Values estimated by a neural network for known or invented materials:

| crystal | space group | method | estimated VBM–CBM gap [eV] |
|---|---|---|---|
| TaAlTlOsO7 | P4bm | ML-DFT (r2SCAN) | 0.2 |